Rough figures, taken from calculations and perturbed at random.

The approximate DFT-r2SCAN functional places the lowest energy found at a separation of 4.36 Å relative to the nearest-neighbor pair (charge state +4) for O on C's site next to S on C's site in 4H-SiC (P63mc) (remark: O_C–S_C(+4) may not be converged) at -0.7 eV.
For reference, the approximate DFT-r2SCAN lowest energy found at a separation of 4.7 Å relative to the nearest-neighbor pair (charge state +2) for the Sn_Ga–Te_As pair in zinc-blende GaAs (F-43m) is about -0.3 eV.
Our approximate DFT-r2SCAN estimate of the lowest energy found at a separation of 4.54 Å relative to the nearest-neighbor pair (charge state 0) for the Sn_Hf–Zr_Hf pair in m-HfO2 is about -0.05 eV.
With the approximate DFT-r2SCAN functional, the lowest energy found at a separation of 4.28 Å relative to the nearest-neighbor pair (charge state +2) for the Zr_Hf–V_O pair in monoclinic HfO2 (P2_1/c) works out to about 0.2 eV.
Question: For P on C's site next to S on C's site in C (Fd-3m) (remark: P_C–S_C(+3) may not be converged), what is the lowest energy found at a separation of 3.56 Å relative to the nearest-neighbor pair (charge state +3) in approximate DFT-r2SCAN? Answer: about -2.0 eV.
Approximate DFT-r2SCAN | the C_O–Ge_Zr pair in monoclinic ZrO2 | lowest energy found at a separation of 3.88 Å relative to the nearest-neighbor pair (charge state -2) | 1.40 eV
Estimated lowest energy found at a separation of 4.47 Å relative to the nearest-neighbor pair (charge state -1) for the Cl_S–V_Zn pair in zinc-blende ZnS (F-43m) (approximate DFT-r2SCAN): about 0.40 eV.
